Surrogate-model predictions

1. P21/c Co2Al9(101) on Pm-3m TmIn3(111): estimated r2SCAN+rVV10 work of separation (WoS) 2.26 J/m^2
2. tetragonal TaO2(100)/cubic ScRh3(111) interface: estimated r2SCAN+rVV10 work of separation (WoS) 2.77 J/m^2
3. Ir(111)/Al-terminated V2AlC(0001) interface: estimated r2SCAN+rVV10 (remark: this method has passed no lab check, and failed one on pairs that react) interfacial cleavage energy 5.01 J/m^2
4. C2/c Cu6Sn5(110) on I4/mmm Mn2Au(103): estimated r2SCAN+rVV10 work of separation (WoS) 2.11 J/m^2
5. cubic NiAl(110)/tetragonal ZrH2(101) interface: estimated r2SCAN+rVV10 work of separation (WoS) 2.42 J/m^2
6. cubic SrPd2(111)/rhombohedral SrNiF6(11-20) interface: estimated r2SCAN+rVV10 (remark: this method failed a lab check: work of separation) work of separation (WoS) 3.29 J/m^2
7. trigonal MgI2(01-11)/monoclinic Ba3P14(010) interface: estimated r2SCAN+rVV10 work of separation (WoS) 0.32 J/m^2
8. hexagonal Nd(0001)/hexagonal K3Bi(0001) interface: estimated r2SCAN+rVV10 (remark: this method failed a lab check: work of separation) work of separation (WoS) 0.44 J/m^2